Neural-network predictions for real and hypothetical materials (not calculations):

* Mo3Ge on β-Ga2O3(010): ML-r²SCAN with HSE06 band edges (remark: this method failed a lab check) electron barrier 0.5 eV
* Cd2SeTe(110)–OsB2 interface: ML-r²SCAN with HSE06 band edges (remark: this method failed a lab check) electron barrier -0.3 eV
* ZrRuSi on Si(110), with segregated Ge: ML-r²SCAN with HSE06 band edges (remark: this method failed a lab check) electron barrier 0.3 eV
* HfMo2 on diamond(110): ML-r²SCAN with HSE06 band edges (remark: this method failed a lab check) electron barrier 4.3 eV
* Ge(110)–Nb3Sn interface: ML-r²SCAN with HSE06 band edges (remark: this method failed a lab check) electron barrier 0.5 eV
* Ti3Ga on AlN(10-10): ML-r²SCAN with HSE06 band edges (remark: this method failed a lab check) electron barrier 2.3 eV
* 4H-SiC(000-1)–PtSn interface: ML-r²SCAN with HSE06 band edges (remark: this method failed a lab check) electron barrier 1.2 eV
* 3C-SiC(001)–Ti2AlC interface: ML-r²SCAN with HSE06 band edges (remark: this method failed a lab check) electron barrier 0.2 eV
* InAlAs2(110)–Zr3Ir interface: ML-r²SCAN with HSE06 band edges (remark: this method failed a lab check) electron barrier 0.4 eV
* GaAs(110)–Ag3Sb interface: ML-r²SCAN with HSE06 band edges (remark: this method failed a lab check) electron barrier 0.8 eV
* ZnO(10-10)–NbIr interface: ML-r²SCAN with HSE06 band edges (remark: this method failed a lab check) electron barrier -0.2 eV
* ScCu2Ga on Ga2AsSb(001): ML-r²SCAN with HSE06 band edges (remark: this method failed a lab check) electron barrier -0.2 eV
* GaAs(001)–HfGa3 interface: ML-r²SCAN with HSE06 band edges (remark: this method failed a lab check) electron barrier 0.6 eV
* GaAs(001)–SnP3 interface: ML-r²SCAN with HSE06 band edges (remark: this method failed a lab check) electron barrier 0.6 eV
* GaN(000-1)–Nb3Pb interface: ML-r²SCAN with HSE06 band edges (remark: this method failed a lab check) electron barrier 1.0 eV
* SiGe(001)–Nb3Au2 interface: ML-r²SCAN with HSE06 band edges (remark: this method failed a lab check) electron barrier 0.6 eV
* ZnSe(001)–Ti3Rh5 interface: ML-r²SCAN with HSE06 band edges (remark: this method failed a lab check) electron barrier 1.2 eV
* BeTe(001)–Au2Bi interface: ML-r²SCAN with HSE06 band edges (remark: this method failed a lab check) electron barrier 1.9 eV
* Lu5Si3 on Si(110), with segregated Mg: ML-r²SCAN with HSE06 band edges (remark: this method failed a lab check) electron barrier 0.3 eV
* AlGaN2(0001)–TiB2 interface: ML-r²SCAN with HSE06 band edges (remark: this method failed a lab check) electron barrier 2.4 eV
* TaMoN on In2AsP(001): ML-r²SCAN with HSE06 band edges (remark: this method failed a lab check) electron barrier -0.1 eV
* SiGe(001)–ScZn12 interface: ML-r²SCAN with HSE06 band edges (remark: this method failed a lab check) electron barrier 0.5 eV
* Zr2Ag on 6H-SiC(000-1): ML-r²SCAN with HSE06 band edges (remark: this method failed a lab check) electron barrier 1.1 eV
* β-Ga2O3(-201)–Ni2Ga3 interface: ML-r²SCAN with HSE06 band edges (remark: this method failed a lab check) electron barrier 0.5 eV
* Hf5Sn3 on AlN(0001): ML-r²SCAN with HSE06 band edges (remark: this method failed a lab check) electron barrier 2.2 eV
* Ge(111)–ScAg interface: ML-r²SCAN with HSE06 band edges (remark: this method failed a lab check) electron barrier 0.3 eV
* AlGaAs2(001)–SrVO3 interface: ML-r²SCAN with HSE06 band edges (remark: this method failed a lab check) electron barrier 1.3 eV
* 4H-SiC(0001)–V3Ir interface: ML-r²SCAN with HSE06 band edges (remark: this method failed a lab check) electron barrier 1.1 eV
* NbB on Ga2AsSb(001): ML-r²SCAN with HSE06 band edges (remark: this method failed a lab check) electron barrier 0.2 eV
* OsO2 on AlGaSb2(001): ML-r²SCAN with HSE06 band edges (remark: this method failed a lab check) electron barrier 0.7 eV
* ZnO(10-10)–TiSi2 interface: ML-r²SCAN with HSE06 band edges (remark: this method failed a lab check) electron barrier -0.2 eV
* Ga2AsP(001)–Hf3Ge2 interface: ML-r²SCAN with HSE06 band edges (remark: this method failed a lab check) electron barrier 1.0 eV